All values below are estimates from a machine-learned model of what the named method would give, not calculations or measurements. Some random noise has been added.

The surrogate r2SCAN data give the segregation energy per atom (most stable interface position minus a position inside the semiconductor) for an interstitial cobalt atom in the interfacial region of Ir2Si/Si(111) (remark: an idealized interface) as -1.7 eV.
The surrogate r2SCAN dopant segregation energy (best interface site relative to the semiconductor interior, negative if the interface is preferred) for gallium occupying one Si site in the interfacial region of YC2 (relaxed from COD 1532420)/Si(110) (remark: an idealized interface) is -1.0 eV.
If you need the segregation energy (negative when the best interface site is more stable than a site inside the semiconductor) for substitutional arsenic on the Si site at the buried interface of WSi2-covered SiGe(001) (remark: an idealized interface), surrogate r2SCAN gives -0.8 eV.
The surrogate r2SCAN value of the segregation energy (final minus initial energy as the dopant leaves the semiconductor interior for the best interface site) for boron at a site normally held by Ge sitting between the C49-TiSi2 film and the Ge(001) surface (remark: an idealized interface) is -0.5 eV.
For reference, the surrogate r2SCAN solute segregation energy (energy with the dopant at its preferred interface site less that with it in the semiconductor) for the Lu/Si(110) heterointerface hosting the hafnium interstitial (remark: an idealized interface) is about -2.12 eV.
Method: surrogate r2SCAN; property: segregation energy (final minus initial energy as the dopant leaves the semiconductor interior for the best interface site); structure: the a-TaYO4/Si(001) heterointerface hosting the chromium interstitial (remark: an idealized interface; a learned potential made the glass); value: about 0.13 eV.
